Calculated results with some random noise added

The S<sub>N</sub>-C<sub>N</sub> complex in wurtzite AlN (space group P6<sub>3</sub>mc) was studied in approximate HSE06, where its transition level ε(+/0) measured down from the CBM equals 4.84 eV.

Within approximate HSE06, the O<sub>i</sub>-Hf<sub>Al</sub> complex in alpha-Al<sub>2</sub>O<sub>3</sub> (remark: the host may rearrange around Hf_Al–O_i(-2)) is found to have a transition level ε(-/2-) measured down from the CBM of 0.06 eV.

Within approximate HSE06, the Ti<sub>Si</sub>-S<sub>C</sub> complex in 4H-SiC is found to have a transition level ε(+/0) measured down from the CBM of 0.74 eV.

Within approximate HSE06, the Ge<sub>Zr</sub>-C<sub>O</sub> complex in monoclinic ZrO<sub>2</sub> (remark: the host may rearrange around C_O–Ge_Zr(+6); C_O–Ge_Zr(+6) may not be converged) is found to have a transition level ε(6+/4+) measured down from the CBM of 4.05 eV.